Formula  Space group  Functional  Resistivity ρ at 300 K [μΩ·cm]
ScZr$_{11}$  #191  ML-DFT (r2SCAN)  75